Estimated by a model fitted to DFT

Q: What does estimated r2SCAN+rVV10 give for P-3m1 HfS2(0001) on F-43m SiC(110)?
A: The work per unit area to separate the interface into two free surfaces is 0.44 J m⁻².

Task: estimate the estimated r2SCAN+rVV10 result for the Fm$\bar{3}$m Pt (111)/P6$_2$22 TaGe$_2$ (0001) interface.
Answer: work per unit area to separate the interface into two free surfaces 4.65 J m⁻²